# Properties predicted by machine learning for known or invented materials

Calculations on orthorhombic CaMg14Mn [Amm2, no. 38] with ML-r²SCAN yield a plasma energy ħω_p of 4.5 eV. Calculations on cubic RbBaNb2O6 [Fm-3m, no. 225] with ML-r2SCAN, from the Fermi surface yield a ⟨ωp⟩ of 3.9 eV.